Estimates from a network trained on simulations for possibly hypothetical materials (not calculations).

When amorphous 66SiO2·19MgO·15TiO2 is calculated with ML-r²SCAN+rVV10 (remark: a learned potential made the glass), the formation energy is -3.00 eV/atom.